Surrogate-model predictions

crystal; system; functional; remark; result
α-Al2O3; nearest-neighbor pair of a vacant O site and substitutional Mn on the Al sublattice; ML-HSE06; shallow levels aren't counted; charge transition level (+2/+1) below the conduction band minimum 5.78 eV
silicon; substitutional P on the Si sublattice paired with a Co interstitial; estimated HSE06; -; stabilization energy of the pair in P_Si(+1) + Co_i(+1) → P_Si–Co_i(+2) -0.53 eV